# A fitted model's guesses for known or invented materials (not calculations)

Na2AgBi (I4/mcm) by ML-r²SCAN shifted to the HSE06 gap + spin-orbit coupling => refractive index along the c axis at 589 nm 3.85
La2DyYNb4Te8O8 (P-1) by ML-r²SCAN => phonon free energy F_ph(100 K) 36.7 meV per atom